Learned estimates of DFT results for known or invented materials (not simulated directly)

Calculations on P42/n Zr3Si(110) on Fddd Sc2S3(001) with ML-r²SCAN+rVV10 with HSE06 band edges (remark: this method failed a lab check) yield a barrier height ΦBn of 0.16 eV.

With ML-r²SCAN+rVV10 with HSE06 band edges, we obtain for Pm-3m PrHg(111) on P42/m La2Pd2O5(110) (remark: this method failed a lab check; 4f levels left out) a barrier height ΦBn of 0.57 eV.

Calculations on P6/mmm La10Si8O3(10-10) on Pnma LaRhO3(001) with ML-r²SCAN+rVV10 with HSE06 band edges (remark: this method failed a lab check) yield a barrier height ΦBn of 0.85 eV.

Calculations on the rock-salt NdTe(100)/trigonal SrMg2N2(0001) interface with ML-r²SCAN+rVV10 with HSE06 band edges (remark: this method failed a lab check; 4f levels left out) yield a barrier height ΦBn of 1.15 eV.

Calculations on the fcc Ag(111)/rhombohedral RbNdS2(10-14) interface with ML-r²SCAN+rVV10 with HSE06 band edges (remark: this method failed a lab check; 4f levels left out) yield a barrier height ΦBn of 0.76 eV.

Calculations on the hexagonal Re(10-10)/orthorhombic InI(010) interface with ML-r²SCAN+rVV10 with HSE06 band edges (remark: this method failed a lab check) yield a barrier height ΦBn of 0.55 eV.

With ML-r²SCAN+rVV10 with HSE06 band edges, we obtain for the cubic LaH2(111)/zircon-type GdVO4(100) interface (remark: this method failed a lab check; 4f levels left out) a barrier height ΦBn of 0.33 eV.

With ML-r²SCAN+rVV10 with HSE06 band edges, we obtain for the bcc W(110)/tetragonal WO3(001) interface (remark: this method failed a lab check) a barrier height ΦBn of -0.88 eV.

Calculations on the TaN(11-20) [P-62m]/tetragonal Ga2AsP(001) [zincblende (100)] interface with ML-r²SCAN+rVV10 with HSE06 band edges (remark: this method failed a lab check) yield a barrier height ΦBn of 1.54 eV.

With ML-r²SCAN+rVV10 with HSE06 band edges, we obtain for the fcc Au(111)/orthorhombic Sr2In2O5(100) interface (remark: this method failed a lab check) a barrier height ΦBn of 1.66 eV.

Calculations on P-31m Ta2N(11-2-1) on Pnma Ca3SiO(100) with ML-r²SCAN+rVV10 with HSE06 band edges (remark: this method failed a lab check) yield a barrier height ΦBn of 0.59 eV.

With ML-r²SCAN+rVV10 with HSE06 band edges, we obtain for the orthorhombic BaPd(010)/cubic CaO(100) interface (remark: this method failed a lab check) a barrier height ΦBn of 1.50 eV.

Calculations on the rock-salt TbAs(100)/orthorhombic SrHfO3(101) interface with ML-r²SCAN+rVV10 with HSE06 band edges (remark: this method failed a lab check; 4f levels left out) yield a barrier height ΦBn of 1.80 eV.

Calculations on the orthorhombic ZrGe2(001)/cubic Lu2O3(110) interface, coincidence cell 3 with ML-r²SCAN+rVV10 with HSE06 band edges (remark: this method failed a lab check) yield a barrier height ΦBn of 1.98 eV.

With ML-r²SCAN+rVV10 with HSE06 band edges, we obtain for the hexagonal WC(10-10)/orthorhombic SrHfO3(001) interface (remark: this method failed a lab check) a barrier height ΦBn of 2.15 eV.

With ML-r²SCAN+rVV10 with HSE06 band edges, we obtain for the MAX-phase Zr2InN(0001)/rhombohedral MgPdF6(0001) interface (remark: this method failed a lab check) a barrier height ΦBn of 0.80 eV.

With ML-r²SCAN+rVV10 with HSE06 band edges, we obtain for P-3m1 HfTe2(0001) on I23 Bi12SiO20(100) (remark: this method failed a lab check) a barrier height ΦBn of 1.89 eV.

With ML-r²SCAN+rVV10 with HSE06 band edges, we obtain for the hexagonal LaCu2(0001)/wurtz-stannite Cu2CdSiSe4(110) interface (remark: this method failed a lab check) a barrier height ΦBn of 0.31 eV.

Calculations on P4/mmm TiAl(101) on P63/mmc BaAgP(10-10), fit 2 with ML-r²SCAN+rVV10 with HSE06 band edges (remark: this method failed a lab check) yield a barrier height ΦBn of 0.64 eV.

With ML-r²SCAN+rVV10 with HSE06 band edges, we obtain for the orthorhombic AuSn4(010)/tetragonal AlGaAs2(001) [zincblende (100)] interface, coincidence cell 3 (remark: this method failed a lab check) a barrier height ΦBn of 1.12 eV.

With ML-r²SCAN+rVV10 with HSE06 band edges, we obtain for the cubic DyH2(111)/hexagonal TlInS2(10-10) interface (remark: this method failed a lab check; 4f levels left out) a barrier height ΦBn of -0.28 eV.

With ML-r²SCAN+rVV10 with HSE06 band edges, we obtain for the δ-Ni2Si(101)/cubic Sc4C3(110) interface, coincidence cell 2 (remark: this method failed a lab check) a barrier height ΦBn of 0.87 eV.

With ML-r²SCAN+rVV10 with HSE06 band edges, we obtain for Pm-3m LaCd(111) on R-3m Ba3P2O8(0001), fit 2 (remark: this method failed a lab check) a barrier height ΦBn of 1.68 eV.

With ML-r²SCAN+rVV10 with HSE06 band edges, we obtain for the hexagonal La(0001)/rhombohedral KDyS2(10-14) interface (remark: this method failed a lab check; 4f levels left out) a barrier height ΦBn of 0.29 eV.

With ML-r²SCAN+rVV10 with HSE06 band edges, we obtain for the tetragonal Y2BiO2(103)/monoclinic ZrSe3(001) interface (remark: this method failed a lab check) a barrier height ΦBn of 0.27 eV.

With ML-r²SCAN+rVV10 with HSE06 band edges, we obtain for the monoclinic Pt5Se4(001)/orthorhombic antiperovskite Sr3SiO(010) interface (remark: this method failed a lab check) a barrier height ΦBn of 0.89 eV.

With ML-r²SCAN+rVV10 with HSE06 band edges, we obtain for the cubic LaB6(111)/chalcopyrite CuBS2(110) interface (remark: this method failed a lab check) a barrier height ΦBn of 1.18 eV.

Calculations on Fm-3m Co2MnSi(110) on P63mc InN(11-20) with ML-r²SCAN+rVV10 with HSE06 band edges (remark: this method failed a lab check) yield a barrier height ΦBn of -0.78 eV.

Calculations on the tetragonal WSi2(101)/monoclinic Bi2O3(10-1) interface with ML-r²SCAN+rVV10 with HSE06 band edges (remark: this method failed a lab check) yield a barrier height ΦBn of 1.07 eV.

With ML-r²SCAN+rVV10 with HSE06 band edges, we obtain for the rock-salt InTe(110)/rhombohedral RbSmS2(10-14) interface, coincidence cell 3 (remark: this method failed a lab check; 4f levels left out) a barrier height ΦBn of 1.29 eV.

Calculations on the orthorhombic BiTi8O7(010)/cubic Mg2Ge(110) interface with ML-r²SCAN+rVV10 with HSE06 band edges (remark: this method failed a lab check) yield a barrier height ΦBn of 0.08 eV.

Calculations on the tetragonal Ta2Ni(110)/orthorhombic SrHfO3(001) interface with ML-r²SCAN+rVV10 with HSE06 band edges (remark: this method failed a lab check) yield a barrier height ΦBn of 1.38 eV.